Properties predicted by machine learning for materials that may not exist:

When K<sub>3</sub>(CO<sub>3</sub>)F (R-3c) is calculated with ML-r²SCAN, the electron effective mass is 0.59 m_e. We ran ML-r²SCAN on melt-quenched amorphous Co<sub>0.61</sub>Ni<sub>0.21</sub>Nb<sub>0.18</sub> (remark: a learned potential made the glass; the modulus is about 15% above a fully relaxed glass's) and found that its Young's modulus is 155 GPa. We ran ML-r²SCAN+rVV10 on amorphous B48Si43Al9 oxynitride with 7% N (remark: a learned potential made the glass) and found that its density is 2.10 g/cm³. We ran ML-r²SCAN on LaP<sub>2</sub>F<sub>6</sub> (C2/m) (remark: without LO-TO splitting) and found that its highest zone-center phonon is 736 cm-1. When dilute-limit Cu incorporation in Ga (Fd-3m) is calculated with ML-r²SCAN, the heat of solution from its element is 0.29 eV. When I incorporated on the Te sublattice in Cd<sub>3</sub>Te<sub>2</sub>Se (Cc) is calculated with ML-HSE (remark: further charges may be stable), the transition level above valence band (0/-1) is 1.84 eV. We ran ML-r²SCAN+rVV10 with HSE06 band edges on the AlInAs<sub>2</sub> (001) [zincblende (100)]/barium hexafluoronickelate(IV) (10-10) interface and found that its valence offset (film less substrate) is 3.40 eV. We ran ML-r²SCAN with HSE06's shift on glassy Ge<sub>0.39</sub>Se<sub>0.28</sub>Sb<sub>0.19</sub>Te<sub>0.14</sub> (remark: a learned potential made the glass; this method failed a lab check) and found that its estimated Tauc gap is 0.50 eV. When a H interstitial defect in TiSn<sub>7</sub>O<sub>16</sub> (Immm) (at the chemical potential limit most favorable to the defect) is calculated with ML-r²SCAN with HSE06 band edges (remark: further charges may be stable), the formation energy with Fermi level in mid gap is -0.38 eV. We ran ML-r²SCAN+rVV10 on Pd(111) on Ni2B(112) (CuAl2 structure) (remark: this method failed a lab check) and found that its work of separation is 3.98 J/m². When the (001) surface plane of CdGeO<sub>3</sub> (C2/c) is calculated with ML-r²SCAN+rVV10, the surface energy is 1.03 J/m2. When In0.125Ga0.875As/GaAs0.3125P0.4375Sb0.25 on GaAs(110) is calculated with ML-HSE06+SOC (remark: this method failed a lab check), the electron barrier from the first layer into the second is 0.38 eV. We ran ML-r²SCAN+rVV10 on glassy In<sub>0.52</sub>Ge<sub>0.34</sub>Bi<sub>0.14</sub>O<sub>1.67</sub> (remark: a learned potential made the glass) and found that its formation energy is -1.75 eV/atom. We ran ML-r²SCAN+rVV10 on pentaniobium trisilicide (101) on Hf<sub>3</sub>Si<sub>2</sub> (110) (remark: this method failed a lab check) and found that its work of separation is 4.46 J/m². We ran ML-r²SCAN on ThB4S8 (C2/c) (at 300 K) and found that its isotopically pure lattice thermal conductivity is 5.0 W/(m K). When NiVO<sub>3</sub> (Cc) is calculated with ML-HSE, the electronic permittivity is 6.11.